formula; space group; functional; result
V2Sr4O9; P1; ML-r²SCAN shifted to the HSE06 gap; long-wavelength birefringence 0.037
Mn2InO4; Pm; ML-r²SCAN+U and HSE06; effective e33 along the optimum direction 1.54 C/m²